Values estimated by a neural network (not simulated directly)

## Li3Tb2CsS5 (Cmcm)
ML-r2SCAN+rVV10 results
remark: 4f levels left out
predicted least direct gap: 2.86 eV

## Pb4LuLa7Ba4O24 (P21)
ML-r²SCAN results
predicted least direct gap: 2.21 eV

## MoCaNaSbO6 (R-3)
ML-r²SCAN results
predicted least direct gap: 0.73 eV

## Ga2HgTe2 (P63/mmc)
ML-r2SCAN+rVV10 results
predicted least direct gap: 0.87 eV